Every entry in this file is a machine-learned estimate of what the listed functional would return, not a calculated or measured result. Some random noise has been added.

Property: relaxed film-substrate work of separation; system: Pb (001) on RhSi (110) with H at an areal density of 12.4 nm^-2 between them (remark: this method has passed no lab check, and failed one on pairs that react); ML-r²SCAN+rVV10 value: 0.5 J/m2.
For a system consisting of an overlayer of Cr (110) on baddeleyite-type HfO₂ (1̄11) with 2.3 S atoms per square nanometre at the buried interface (remark: this method failed a lab check: a work of adhesion's change between two substrates), the ML-r²SCAN+rVV10 relaxed film-substrate work of separation is 1.0 J/m2.
In ML-r²SCAN, the work of separation after relaxation associated with an overlayer of CuAu (101) on MoO₂ (1̄01) with Cl at 12.9 atoms per nm² at the buried interface (remark: not checked against measurements) is 1.23 J/m2.
Entry for the Rh (111)/Hf-terminated SrHfO₃ (101) junction incorporating an amount of B equivalent to 0.19 ML (remark: this method failed a lab check: a work of adhesion's change between two substrates): ML-r²SCAN+rVV10 relaxed interfacial work of separation = 2.27 J/m2.
This section concerns the V (110)/Ti₅Si₃ (101̄0) stack with F impurities at 1.2e15 cm⁻² between the layers (remark: this method has passed no lab check, and failed one on pairs that react), whose relaxed adhesion energy (work per area to split the interface, minimized over which surface keeps the impurity) in ML-r²SCAN+rVV10 is 0.7 J/m2.
In the ML-r²SCAN+rVV10 description of a film of Au (001) on ZnF₂ (110) with a sheet density of 1.1e15 B atoms per cm² at the interface (remark: this method failed a lab check: a work of adhesion's change between two substrates), the relaxed adhesion energy (work per area to split the interface, minimized over which surface keeps the impurity) is 0.8 J/m2.
For reference, the ML-r²SCAN+rVV10 relaxed work of adhesion for the Cr (110)/Zr-terminated Zr₂SnC (0001) boundary decorated with 3/4 ML of Cl (remark: this method has passed no lab check, and failed one on pairs that react) is about 0.9 J/m2.
Within the ML-r²SCAN approximation, the relaxed work of separation (cost per unit area of detaching the film, with the impurity on the more favourable face) for Pt (111) on baddeleyite-type ZrO₂ (001) with 8.4e14 atoms/cm² of Ti between them (remark: not checked against measurements) takes the value 1.4 J/m2.
ML-r²SCAN | NiAl (110)/TiO2-terminated SrTiO₃ (001) with 6.6e14 atoms/cm² of B between film and substrate (remark: not checked against measurements) | interfacial work of separation | 1.7 J/m2
The entry for Sn (100)/W₂C (111) with 0.40 ML of O between film and substrate (remark: not checked against measurements) records the ML-r²SCAN relaxed work of separation as 0.9 J/m2.
For reference, the ML-r²SCAN+rVV10 impurity-modified work of separation for a layer of Bi (0001) on a substrate of C49-type TiSi₂ (010) with 10.6 F atoms per square nanometre sandwiched between them (remark: this method has passed no lab check, and failed one on pairs that react) is 0.4 J/m2.
With exchange and correlation described by ML-r²SCAN, the relaxed film-substrate work of separation for a film of Co (0001) on tetragonal zirconia-type HfO₂ (001) with Mg at a coverage of 0.67 ML at the interface (remark: not checked against measurements) is about 0.7 J/m2.
This section concerns Bi₂O₃ (1̄01) covered first with O at a dose of 1.2e15 cm^-2 and then with Ni (111) (remark: this method failed a lab check: a work of adhesion's change between two substrates), whose relaxed separation work in ML-r²SCAN+rVV10 is about 0.76 J/m2.
For the relaxed separation work (lower of the values for leaving the impurity on the film or on the substrate) for Ir (111) deposited over 9.3e14 O atoms per square centimetre on MoB₂ (011̄2) (remark: this method has passed no lab check, and failed one on pairs that react), the ML-r²SCAN+rVV10 value is about 1.18 J/m2.
